{"formula": "Ba3Fe2SeO9", "sg": "P63mc", "xc": "ML-r²SCAN+U and HSE06", "optical dielectric constant": 4.4}
{"formula": "ErIr2Si2", "sg": "I4/mmm", "xc": "ML-r2SCAN", "unscreened plasma frequency [eV]": 4.5}